Surrogate-model predictions

Q: What does ML-predicted r2SCAN give for migration of the Al$_{In}$–V$_{In}$ pair in indium phosphide (InP) (F$\bar{4}$3m) (zinc-blende, 3- charge state)?
A: The migration barrier is 2.28 eV.

Q: What does ML-estimated HSE06 give for migration of the Zr$_{C}$–V$_{C}$ pair in CSi (P6$_{3}$mc) (4H, 2- charge state)?
A: The migration barrier is 4.38 eV.

Task: estimate the ML-r2SCAN result for Pd migration by the interstitial mechanism in BN (P63/mmc) (hexagonal, charge +2).
Answer: migration barrier 0.4 eV

Q: What does ML-estimated HSE06 give for W interstitial migration in tin oxide (SnO$_{2}$) (P4$_{2}$/mnm) (rutile, 2+ charge state)?
A: The migration barrier is 1.53 eV.

Q: What does ML-r2SCAN give for migration of the Cu$_{Mg}$–V$_{Mg}$ pair in magnesium oxide (MgO) (Fm$\bar{3}$m) (rock-salt, 3- charge state)?
A: The migration barrier is 1.83 eV.

Q: What does surrogate r2SCAN give for migration of the O$_{Te}$–V$_{Te}$ pair in zinc telluride (ZnTe) (F$\bar{4}$3m) (zinc-blende, neutral charge state)?
A: The migration barrier is 2.05 eV.

Q: What does ML-r2SCAN give for Sn interstitial migration in yttrium aluminum oxide (Y$_{3}$Al$_{5}$O$_{12}$) (Ia$\bar{3}$d) (garnet, neutral charge state)?
A: The migration barrier is 0.61 eV.

Task: estimate the ML-estimated r2SCAN result for P interstitial migration in tungsten selenide (WSe$_{2}$) (P6$_{3}$/mmc) (bulk 2H, 1- charge state).
Answer: migration barrier 1.23 eV

Q: What does surrogate HSE06 give for migration of the I$_{F}$–V$_{F}$ pair in yttrium fluoride (YF$_{3}$) (Pnma) (orthorhombic, 1+ charge state)?
A: The migration barrier is 1.56 eV.

Q: What does surrogate r2SCAN give for migration of the Se$_{O}$–V$_{O}$ pair in HfO$_{4}$Si (I4$_{1}$/amd) (zircon-type, neutral charge state)?
A: The migration barrier is 4.23 eV.

Task: estimate the ML-predicted r2SCAN result for Mn interstitial migration in copper oxide (Cu$_{2}$O) (Pn$\bar{3}$m) (cuprite, 2+ charge state).
Answer: migration barrier 0.4 eV

Task: estimate the ML-predicted r2SCAN result for Co interstitial migration in GeO$_{2}$ (P4$_{2}$/mnm) (rutile, neutral charge state).
Answer: migration barrier 0.33 eV

Task: estimate the ML-r2SCAN result for P interstitial migration in indium oxide (In$_{2}$O$_{3}$) (Ia$\bar{3}$) (bixbyite, 3+ charge state).
Answer: migration barrier 1.65 eV

Task: estimate the ML-r2SCAN result for vanadium migration by the vacancy mechanism in Rh (Fm-3m) (fcc, on Rh's site, paired with a vacancy of Rh).
Answer: migration barrier 1.65 eV

Task: estimate the estimated HSE06 result for Fe migration by the interstitial mechanism in HfO2 (P21/c) (monoclinic, charge 0).
Answer: migration barrier 2.35 eV

Task: estimate the ML-r2SCAN result for Y interstitial migration in N$_{4}$Si$_{3}$ (P6$_{3}$/m) (β-phase, 3+ charge state).
Answer: migration barrier 0.29 eV

Task: estimate the ML-r2SCAN result for Cr interstitial migration in C (Fd$\bar{3}$m) (diamond-cubic, 1+ charge state).
Answer: migration barrier 1.92 eV

Q: What does ML-r2SCAN give for Pd interstitial migration in zinc sulfide (ZnS) (F$\bar{4}$3m) (zinc-blende, 2+ charge state)?
A: The migration barrier is 0.69 eV.

Q: What does estimated r2SCAN give for Mn interstitial migration in AsB (F$\bar{4}$3m) (zinc-blende, 2+ charge state)?
A: The migration barrier is 1.97 eV.

Task: estimate the ML-HSE06 result for migration of the Se$_{O}$–V$_{O}$ pair in lanthanum oxide (La$_{2}$O$_{3}$) (P$\bar{3}$m1) (hexagonal, 2+ charge state).
Answer: migration barrier 1.12 eV

Q: What does estimated r2SCAN give for Ru migration by the interstitial mechanism in ZnSe (F-43m) (zinc-blende, charge +1)?
A: The migration barrier is 0.67 eV.

Task: estimate the ML-HSE06 result for migration of the Te$_{O}$–V$_{O}$ pair in zinc oxide (ZnO) (P6$_{3}$mc) (wurtzite, neutral charge state).
Answer: migration barrier 2.99 eV

Q: What does ML-estimated HSE06 give for Mn interstitial migration in hafnium zirconium oxide (HfZrO$_{4}$) (Pc) (ordered ferroelectric, 3+ charge state)?
A: The migration barrier is 2.23 eV.

Q: What does ML-predicted r2SCAN give for migration of the Bi$_{Ti}$–V$_{Ti}$ pair in titanium silicide (TiSi$_{2}$) (Fddd) (C54)?
A: The migration barrier is 4.28 eV.

Task: estimate the ML-r2SCAN result for Te interstitial migration in scandium oxide (Sc$_{2}$O$_{3}$) (Ia$\bar{3}$) (bixbyite, 6+ charge state).
Answer: migration barrier 2.71 eV

Q: What does ML-r2SCAN give for migration of the Te$_{Ge}$–V$_{Ge}$ pair in Ge (Fd$\bar{3}$m) (diamond-cubic, 2+ charge state)?
A: The migration barrier is 1.25 eV.

Task: estimate the surrogate r2SCAN result for migration of the Hf$_{Ca}$–V$_{Ca}$ pair in calcium fluoride (CaF$_{2}$) (Fm$\bar{3}$m) (fluorite-type, 2- charge state).
Answer: migration barrier 2.25 eV

Task: estimate the ML-r2SCAN result for Mn interstitial migration in N$_{2}$OSi$_{2}$ (Cmc2$_{1}$) (orthorhombic, 3+ charge state).
Answer: migration barrier 0.62 eV

Task: estimate the estimated HSE06 result for Au interstitial migration in lithium tantalum oxide (LiTaO$_{3}$) (R3c) (rhombohedral, 1- charge state).
Answer: migration barrier 1.07 eV

Task: estimate the ML-estimated r2SCAN result for migration of the C$_{Ga}$–V$_{Ga}$ pair in gallium arsenide (GaAs) (F$\bar{4}$3m) (zinc-blende, 2- charge state).
Answer: migration barrier 2.74 eV

Q: What does ML-predicted r2SCAN give for Ni interstitial migration in GeSi (F$\bar{4}$3m) (ordered zinc-blende, 1+ charge state)?
A: The migration barrier is 0.27 eV.

Task: estimate the ML-estimated HSE06 result for C interstitial migration in gallium antimonide (GaSb) (F$\bar{4}$3m) (zinc-blende, 2+ charge state).
Answer: migration barrier 0.88 eV